compound & space group & case & functional & remark & result \\
\hline
gadolinium fluoride (GdF₃) & Cmcm & - & ML-DFT-r2SCAN & - & predicted E_g (direct) 6.72 eV \\
Sm₄AsBi₂O & Cmcm & - & ML-r2SCAN+rVV10 & - & reflectivity (633 nm) 37.1 % \\
C₈Cl₁₆Br₂O₈S₂ & P1̄ & - & ML-r2SCAN with spin–orbit coupling & - & conduction-band spin splitting 0.0 meV \\
K8Ca8La7TlCl48 & R3 & - & ML-r2SCAN+rVV10 shifted to the HSE06 gap & - & refractive index n_c at 589 nm 1.71 \\
FrSb₄O₆Br & P6/mmm & - & ML-r2SCAN+rVV10 shifted to the HSE06 gap & - & η_max of an ideal 0.5 μm thick solar cell (direct transitions only) 0.1 % \\
RhPt₂Zn & P4/mmm & - & ML-DFT-r2SCAN & - & interband part of Im ε(ω) at a photon energy of 2 eV 21.4 \\
Ag₃NbS₄ & P4̄3m & substitutional P on the S site, at the defect's most favorable μ limit & ML-r2SCAN+rVV10 with HSE06 band edges & further charges may be stable & formation energy in the -1 charge state with the Fermi level at the valence band maximum 3.51 eV \\
Pt₂ScAl & Pmmm & - & ML-DFT-r2SCAN & - & stiffness coefficient c66 88.9 GPa \\
NiAl (110) deposited on Sr-terminated SrVO₃ (001) & - & - & ML-r2SCAN+rVV10 & - & interface distance d_int 2.66 Å \\
Er3In2Te2 & Imm2 & - & ML-r2SCAN+rVV10 & - & ρ × λ (best axis) 19.3 ×10⁻¹⁶ Ω m² \\
La₃AsTiS₇ & P6₃ & - & ML-DFT-r2SCAN & - & stiffness coefficient c33 81 GPa \\
CsLaO₃ & R3̄c & - & ML-DFT-r2SCAN & - & magnetic moment per atom 0.000 Bohr magnetons per atom \\